Within ML-r2SCAN meta-GGA, the Al/InGaP₂(110) interface is found to have an energy per unit interface area of 0.39 J/m².